Output of a DFT surrogate

Crystal & Symmetry & Functional & Energy by which FM order is favored over the best competing order [meV per magnetic atom] \\
\hline
Hf$_2$Ru$_3$Si$_4$ & Cmcm & ML-DFT (r2SCAN) & -1 \\
Sr$_3$Cu$_5$ & Cmmm & ML-DFT (r2SCAN) & -1 \\